Machine-learning estimates, not calculations

compound  symmetry  case  functional  remark  result
wurtzite AlN  -  Te on N's site next to a vacancy of N  estimated HSE06  shallow levels aren't counted  transition level above valence band (+1/0) 3.92 eV
crystalline InGaZnO4, with Ga and Zn ordered in rows  -  K atom occupying an In site beside a Cd atom occupying an In site  ML-estimated HSE06  -  stabilization energy of the pair in Cd_In(-1) + K_In(0) → Cd_In–K_In(-1) 0.32 eV
ZrO2  P42/nmc  Be migration by the vacancy mechanism, tetragonal, on Zr's site, paired with a vacancy of Zr, charge -6  surrogate r2SCAN  -  migration barrier 2.38 eV
zinc-blende BN  -  substitutional La on the B site in the first coordination shell of the O_N substitutional defect  ML-estimated HSE06  shallow levels aren't counted  transition level above valence band (0/-1) 4.85 eV
wurtzite GaN  -  Co interstitial immediately neighbouring Al on the Ga sublattice  surrogate HSE06  -  reaction energy gain for Al_Ga(0) + Co_i(+2) → Al_Ga–Co_i(+2) -0.01 eV
rhombohedral LiTaO3  -  interstitial vanadium diffusion, triply positive  ML-predicted DFT (r2SCAN)  -  migration barrier 2.17 eV
rock-salt MgO  -  nearest-neighbour configuration of Ba at a site normally held by Mg and Be occupying one Mg site  surrogate HSE06  -  binding energy (positive if they attract) (Ba_Mg(+1) + Be_Mg(+1) → Ba_Mg–Be_Mg(+2)) 0.87 eV
zinc-blende AlAs  -  P_Al-Na_i pair  ML-estimated HSE06  shallow levels aren't counted  ε(+2/+1) referenced to the valence band edge 0.6 eV
diamond cubic Si  Fd-3m  Na at an interstitial site with the Li interstitial as its nearest neighbour  ML-predicted HSE06  -  binding energy for Li_i(+1) + Na_i(+1) + 2 e⁻ → Li_i–Na_i(0) 0 eV
hexagonal La2O3  -  P_O-V_O pair  surrogate HSE06  -  charge-conserving binding energy for P_O(+3) + v_O(+2) → P_O–v_O(+5) -0.15 eV
ZnTe  F-43m  migration of interstitial beryllium, zinc-blende, charge +2  surrogate r2SCAN  -  kinetic barrier to long-range diffusion 0.55 eV
diamond (C)  -  nearest-neighbor pair of interstitial H and a B_C substitution  ML-predicted HSE06  -  Fermi-level-dependent binding energy at the valence band's top 2.07 eV
sphalerite-type CdTe  -  one H atom in an interstitial position next to interstitial Co  ML-predicted HSE06  -  binding energy of the neutral pair 1.09 eV
ZnSe  F-43m  migration of interstitial Cr, zinc-blende, charge +2  ML-estimated HSE06  -  hopping barrier for long-range diffusion 0.7 eV
bulk 2H-WSe2  -  H_int(-1)  surrogate HSE06  -  migration enthalpy 1.04 eV
zinc-blende SiGe  -  first-neighbour pair formed by the Na_i defect and Sn substituting for Si, an ordered alloy  surrogate HSE06  -  defect-pair binding energy for Sn_Si(0) + Na_i(+1) → Sn_Si–Na_i(+1) 0.1 eV
2H-WS2  P63/mmc  Sn substituting for W and Cl on the S sublattice on neighbouring sites  ML-predicted HSE06  -  energy released by the reaction Cl_S(+1) + Sn_W(-1) → Cl_S–Sn_W(0) 0.92 eV
bixbyite In2O3  -  nearest-neighbor pair of an O atom occupying an In site and substitutional Mg on the In sublattice  ML-estimated HSE06  shallow levels aren't counted  ε(0/-1) measured down from the conduction band edge 0.13 eV
rhombohedral YOF  -  Fe_int with charge +3  ML-predicted r2SCAN  -  migration enthalpy 2.28 eV
low quartz (SiO2)  -  substitutional B on the Si site adjacent to a single Li atom replacing Si  ML-HSE06  -  fixed-charge binding energy for B_Si(-1) + Li_Si(0) → B_Si–Li_Si(-1) 1.86 eV
α-Al2O3  -  Sb_Al-Si_Al complex  ML-predicted HSE06  -  binding energy (positive if they attract) (Sb_Al(+2) + Si_Al(+1) → Sb_Al–Si_Al(+3)) -0.74 eV
3C-SiC  -  In_C + V_C complex carrying total charge -1  ML-predicted r2SCAN  -  energy barrier for diffusion (excluding formation) 5.6 eV
Ge  -  +1 state of vacancy-mediated Ga_Ge (V_Ge partner), diamond-cubic  surrogate HSE06  -  migration enthalpy 1.21 eV
wurtzite BeO  -  1NN complex of one Li atom in an interstitial position with an interstitial Cl atom  estimated HSE06  shallow levels aren't counted  +1/0 level relative to the VBM 4.88 eV
anatase TiO2  I41/amd  single Hf atom replacing Ti adjacent to one Sb atom in place of a host Ti atom  estimated HSE06  -  association energy for Hf_Ti(0) + Sb_Ti(+1) → Hf_Ti–Sb_Ti(+1) -0.04 eV
YF3  Pnma  interstitial Sn atoms [0], orthorhombic  ML-estimated HSE06  -  migration barrier 0.65 eV
wurtzite ZnO  -  Al in place of one Zn atom paired with Sc replacing a Zn atom  surrogate HSE06  -  binding energy of the +2 complex -0.45 eV
TaN  P-6m2  vacancy-mediated Si_N (V_N partner), WC-type  ML-r2SCAN  -  migration energy 5.37 eV
monoclinic HfO2  -  interstitial Co immediately neighbouring Y substituting for Hf  ML-predicted HSE06  shallow levels aren't counted  (-1/-2) level measured from the valence band maximum 5.3 eV
GaP  F-43m  Si hopping via vacancies, zinc-blende, on Ga's site, paired with a vacancy of Ga, charge -2  ML-r2SCAN  -  energy barrier for diffusion (excluding formation) 2.62 eV
cubic Sc2O3  Ia-3  Re-on-Sc substitution with interstitial H as its nearest neighbour  ML-estimated HSE06  shallow levels aren't counted  ε(+4/+3) above the valence band maximum 1.1 eV
zircon-type HfSiO4  -  Be atom occupying a Si site next to a vacant Si site  ML-HSE06  -  binding energy (positive if they attract) (Be_Si(-1) + v_Si(0) → Be_Si–v_Si(-1)) 0.89 eV